# Machine-learning estimates for materials that may not exist (not first-principles results)

formula & symmetry & case & functional & remark & result \\
\hline
SiGe (18.75% Ge)/SiGe (25% Ge) interface, coherently strained to (001)-oriented Ge & - & - & ML-HSE06 + spin-orbit coupling & this method failed a lab check & electron barrier from the first layer into the second 0.05 eV \\
tetragonal Sr$_{2}$CaBN$_{3}$(110) surface & P4/mmm & from the bulk band edges & ML-r2SCAN & - & ionization potential 2.35 eV \\
monoclinic vanadium(V) oxide (V$_{2}$O$_{5}$) & Cc & Cr$_\text{V}$, under the most favorable growth conditions for the defect & ML-r2SCAN with HSE06 band edges & further charges may be stable & formation energy with Fermi level in mid gap 0.60 eV \\
trigonal Rb$_{2}$GdYO$_{4}$ & P$\bar{3}$m1 & - & ML-r2SCAN & - & static dielectric constant 15.3 \\
lead hafnate/Ca$_{0.5}$Pb$_{0.5}$Hf$_{0.75}$Ti$_{0.25}$O$_{3}$ interface, coherently strained to (001)-oriented Ba$_{0.5}$Sr$_{0.5}$Zr$_{0.75}$Sn$_{0.25}$O$_{3}$ & - & - & an ML model of a dielectric-dependent hybrid + spin-orbit coupling & this method failed a lab check & electron barrier from the first layer into the second 0.17 eV \\
In0.6875Al0.0625Ga0.25As/GaAs0.625Sb0.375 on InP(001) & - & - & ML-HSE06 + spin-orbit coupling & this method failed a lab check & hole barrier from the first layer into the second -0.34 eV \\
orthorhombic MnVW$_{6}$Se$_{16}$ & Amm2 & Mn$_\text{W}$ & ML-HSE06 & further charges may be stable & transition level above valence band (+1/0) 0.01 eV \\
ZrNi/silicon(001) metal-semiconductor junction, with interfacial Ga & - & - & ML-r2SCAN with HSE06 band edges & this method failed a lab check & electron barrier 0.39 eV \\
monoclinic C$_{6}$H$_{6}$N$_{2}$O$_{8}$U & Pc & - & ML-r2SCAN+rVV10 & - & formation energy -1.07 eV/atom \\
MnCo6Si4 & P-6m2 & - & ML-r2SCAN & - & shear modulus 94 GPa \\
orthorhombic Cs$_{2}$HgTiS$_{4}$ & Fddd & - & ML-r2SCAN+rVV10 & - & estimated band gap 2.40 eV \\
Zn2TiO4 & P4322 & Nb on Ti's site, in the growth that favours it most & ML-r2SCAN with HSE06 band edges & further charges may be stable & formation energy with Fermi level in mid gap -0.15 eV \\